Rough figures, taken from calculations and perturbed at random

* wurtzite AlN, B on Al's site next to a vacancy of Al: approximate HSE06 (remark: B_Al–v_Al can rearrange into a lower defect) -2/-3 thermodynamic level (from VBM) 3.16 eV
* α-Al2O3 (space group R-3c), F at a site normally held by O directly beside a vacant Al site: approximate HSE06 (remark: v_Al can rearrange into a lower defect) equilibrium binding energy at the conduction band's bottom 0.39 eV
* monoclinic HfO2, V_O defect as a nearest neighbour of a single F atom replacing O: approximate HSE06 binding energy for F_O(0) + v_O(-2) → F_O–v_O(-2) 0.39 eV
* β-Ga2O3 (space group C2/m), Ca_Ga-Ge_Ga pair: approximate HSE06 binding energy (Fermi level at mid-gap) 0.66 eV
* 4H-SiC, As_Si-As_Si pair: approximate HSE06 (remark: a level of As_Si–As_Si(0) may be missing) fixed-charge binding energy for As_Si(+1) + As_Si(+1) + 2 e⁻ → As_Si–As_Si(0) -0.1 eV
* diamond cubic Si, C on Si's site next to Pt on Si's site: approximate HSE06 charge-neutral pair binding energy 0.76 eV